Estimated by a model fitted to DFT

Calculations on a nearest-neighbor N<sub>C</sub>–Ag<sub>C</sub> pair in 4H-SiC [#186] with ML-estimated HSE (remark: shallow levels aren't counted) yield a charge-state transition level (2+/+) referenced to the VBM of 0.48 eV. Calculations on Zr on Al's site next to interstitial vanadium (V, which isn't a vacancy) in wurtzite AlN [P63mc] with surrogate HSE (remark: shallow levels aren't counted) yield a charge-state transition level (3+/2+) referenced to the VBM of 1.92 eV. Calculations on a nearest-neighbor Na<sub>Ga</sub>–In<sub>Ga</sub> pair in zinc-blende GaAs [#216] with estimated HSE (remark: shallow levels aren't counted) yield a charge-state transition level (0/-) referenced to the VBM of 0.15 eV. Calculations on a nearest-neighbor Sn<sub>Hf</sub>–Be<sub>Hf</sub> pair in monoclinic HfO<sub>2</sub> with ML-estimated HSE (remark: shallow levels aren't counted) yield a charge-state transition level (0/2-) referenced to the VBM of 1.46 eV. Calculations on a nearest-neighbor Lu<sub>Al</sub>–Ba<sub>Al</sub> pair in theta-Al<sub>2</sub>O<sub>3</sub> with ML-predicted HSE (remark: shallow levels aren't counted) yield a charge-state transition level (2+/+) referenced to the VBM of 0.11 eV. With surrogate HSE, we obtain for a nearest-neighbor Ni<sub>Ga</sub>–Fe<sub>Ga</sub> pair in hexagonal GaN (remark: shallow levels aren't counted) a charge-state transition level (-/2-) referenced to the VBM of 3.14 eV. With estimated HSE, we obtain for a nearest-neighbor Sc<sub>Hf</sub>–Be<sub>Hf</sub> pair in HfZrO<sub>4</sub> [#7] (atomically ordered alloy) (remark: shallow levels aren't counted) a charge-state transition level (-/3-) referenced to the VBM of 1.77 eV. Calculations on a nearest-neighbor Cu<sub>i</sub>–Sc<sub>Ga</sub> pair in beta-Ga<sub>2</sub>O<sub>3</sub> with ML-HSE (remark: shallow levels aren't counted) yield a charge-state transition level (2+/+) referenced to the VBM of 1.86 eV.